Estimates, from a fitted model

# ML-estimated hardness H [GPa]
In1 Ir1 3.6
Cr1 Er1 Si4 9
Mn0.9Ni0.1As [Pnma] 3.8
B2 Fe5 Hg1 9
Co3 Si1 Y1 8
P1.33As0.04Sb0.55Pt 13
Mg3Al4 2.4
Ag3 O4 Ta1 2.7
Cr2 S4 Sr1 3.9
Fe1 Ni1 Pd1 Sn1 2.7
GdFNi 4.8
Al1 Mg2 V1 2.0
Sr3Bi2TeSe5 1.2
B1 Zr3 6.6
In2GeS 2.7
Ba1 Ga2 S6 Sn1 3.8
Cu1 Lu1 Mg1 Te3 2.0
SrAg0.95Se0.25S0.75F 1.8
Ru0.3Cu0.7 2.7
Tb3BiO6 7.2
Ni4 Y1 Zr1 7.7
Fe1 Mn1 Si1 8.0
Zr2.7S0.3 4.1
Cs5AgGe6Se27 1.1
Nd1.94Sm0.06Sn2O7 12
TbCu2Hg2 2.4
Ta0.11V0.89Si 13
Ho2Mg17 1.7
B1.1Pd0.15Rh0.85 15
C0.1Sc0.9Zn2 5.1
Ca5 Li2 Sb7 1.9
Ce1 Co1 Ni4 5.1